ML estimates for materials that may not exist.

| Crystal | Symmetry | System | Functional | Result |
|---|---|---|---|---|
| YSc2Cu6Al3 | C2/m | - | ML-r²SCAN | 633 nm reflectance 57.4 % |
| orthorhombic Cu-Sn-Rh-Pb compound Cu7Sn2RhPb14 | Amm2 | - | ML-r²SCAN | 650 nm reflectance 72.1 % |
| AgTa2O6 | Pbcn | at 300 K | ML-r2SCAN+rVV10 | median relaxation time τ of the heat carriers 11.4 ps |
| monoclinic Cs3RbTh2Te6 (cesium rubidium thorium telluride) | C2/m | - | ML-r2SCAN+rVV10 | hole DOS mass mdh 2.52 mₑ |
| monoclinic ordered RaTe0.25Se0.75 | P2/c | - | ML-r2SCAN+rVV10 | predicted E_gap with SO coupling 2.13 eV |
| monoclinic Cr2Fe4Ru3O15 (chromium iron ruthenium oxide) | P21/c | - | ML-r²SCAN | ΔE to next CB (same spin) 0.01 eV |
| orthorhombic Ba2PbO4 (barium orthoplumbate) | Pna21 | - | ML-r²SCAN | 12 component of the elastic stiffness tensor in Voigt notation 50 GPa |
| orthorhombic Ca-Ag-Ni-Nb compound Ca2AgNiNb2 | Pmmm | - | ML-r²SCAN | absorption cross section per unit volume of a small sphere in water from 400 to 700 nm 17.7 μm²/μm³ |
| rhombohedral Cl3Cs3O3Te | R3 | - | ML-r²SCAN | ΔE to next CB 2.12 eV |
| monoclinic La-Mg-Ag compound La6Mg2Ag | C2/m | - | ML-r²SCAN | ε2^inter(1.5 eV) 31.9 |
| cubic zinc sulfide (110) grown on rhombohedral sodium nitrate (10-14) | - | - | ML-r2SCAN+rVV10 | interface dipole barrier 1.14 eV |
| tetragonal ZrPt5Sb (zirconium platinum antimonide) | P4/mmm | - | ML-r²SCAN | width of the hyperbolic frequency range 0.000 eV |
| tetragonal La-Ir-Sn compound LaIrSn3 | I4mm | - | ML-r²SCAN | 633 nm reflectance 56.3 % |
| tetragonal NaAg4Cl5 (sodium silver chloride) | I4/m | - | ML-r²SCAN | electron DOS effective mass 0.31 mₑ |
| Y4Bi2S9 | P-3c1 | - | ML-r2SCAN+rVV10 | electron DOS effective mass 3.5 mₑ |
| triclinic Sn2ZrO5 (tin zirconium oxide) | P-1 | - | ML-r²SCAN | predicted smallest valence-to-conduction band separation at the same k-point 2.18 eV |